Values estimated by a neural network for possibly hypothetical materials (not simulated directly).

ML-r2SCAN run on Cs4KH3F2 in Immm finished: modulus of elasticity in shear = 8.0 GPa